# Predictions of a model fitted to DFT (not simulated directly)

With ML-r2SCAN, we obtain for HfMg2ZrFe2Ag2 [Amm2] a ΔEf of 0.00 eV/atom.